Surrogate-model predictions for known or invented materials

* amorphous Co–Si–H (7 at.% Co, 78 at.% Si and 15 at.% H, 2.200 g/cc): ML-r2SCAN+rVV10 (remark: a learned potential made the glass) formation energy per atom (E_form) 0.2 eV/atom
* amorphous MgAlOx (Mg:Al = 57:43): ML-r2SCAN+rVV10 (remark: a learned potential made the glass) formation energy per atom (E_form) -3.0 eV/atom
* amorphous Al-Si-B-O-N (cation ratio Al:Si:B = 45:43:12, N/(N+O) = 0.41): ML-r2SCAN+rVV10 (remark: a learned potential made the glass) formation energy per atom (E_form) -2.2 eV/atom
* amorphous GaMgSnOx (Ga:Mg:Sn = 62:25:13): ML-r2SCAN+rVV10 (remark: a learned potential made the glass) formation energy per atom (E_form) -2.2 eV/atom
* amorphous SiPBLiOx (Si:P:B:Li = 62:17:13:8): ML-r2SCAN+rVV10 (remark: a learned potential made the glass) formation energy per atom (E_form) -2.8 eV/atom
* amorphous Fe78Ba7Ti15: ML-DFT (r2SCAN) (remark: a learned potential made the glass) formation energy per atom (E_form) 0.1 eV/atom
* amorphous In47Sn33Ni20 oxide: ML-r2SCAN+rVV10 (remark: a learned potential made the glass) formation energy per atom (E_form) -1.7 eV/atom
* amorphous HfNbSiOx (Hf:Nb:Si = 71:21:8): ML-r2SCAN+rVV10 (remark: a learned potential made the glass) formation energy per atom (E_form) -3.5 eV/atom